Estimates, from a fitted model

Table. ML-estimated elastic constant C11 [GPa].
CeOs<sub>4</sub>Bi<sub>12</sub> | 120
Zn<sub>0.15</sub>Cu<sub>0.85</sub>EuO<sub>2</sub> | 185
SrWF<sub>6</sub> | 78
Na<sub>0.99</sub>Fe<sub>0.29</sub>Ni<sub>0.71</sub>O<sub>2</sub> | 218
Tm<sub>3</sub>GdIn | 86
Zn<sub>0.7178</sub>Ni<sub>0.0222</sub>Fe<sub>0.18</sub>Pd<sub>0.08</sub>Al<sub>2</sub>O<sub>4</sub> | 294
In<sub>2.0225</sub>Al<sub>0.0625</sub>S<sub>3</sub> | 88
SnMo<sub>5</sub>P<sub>2</sub> | 336
In<sub>0.1</sub>Pb<sub>0.9</sub> | 48.9
TlCaF3 | 94
VGe<sub>2</sub> (vanadium digermanide) | 260
NbHgMn | 184
Mo3Sb4.96Te2.04 | 177
Mo<sub>3</sub>P<sub>4.18</sub>Te<sub>2.82</sub> | 192
CsZnF<sub>3</sub> (cesium trifluorozincate) | 81
Al0.02Ca2.99Fe1.98Mg0.01O12Si3 | 285
TlCd3Cl7 | 36.6
Ag<sub>2</sub>TePCl<sub>11</sub> | 22.4
Ti<sub>0.38</sub>V<sub>0.62</sub> | 163
EuZn1.88Co0.12P2 | 134
GeAl<sub>2</sub>O<sub>4</sub> | 152
Mn<sub>0.92</sub>B<sub>0.08</sub>NiO<sub>3</sub> | 328
Co<sub>0.95</sub>Rh<sub>0.05</sub> | 268
TiNd3 | 62